Estimates for ideal, clean interfaces

At the ML-r²SCAN+rVV10 level, tetragonal PbTiO₃(100) grown on tetragonal Tb₂O₂Te(103) shows a W_sep of 1.73 J m⁻².
According to ML-r²SCAN+rVV10, the Al(111)–LaScO₃(001) (orthorhombic perovskite type) interface (remark: this method failed a lab check: a work of adhesion's change between two substrates) has a W_sep of 1.28 J m⁻².
According to ML-r²SCAN+rVV10, tetragonal CdSnP₂(100) grown on cubic SrS(100) has a W_sep of 0.33 J m⁻².
According to ML-r²SCAN+rVV10, Pca21 CoAsS(100) on P4/nmm Bi2OS2(001) has a W_sep of 1.03 J m⁻².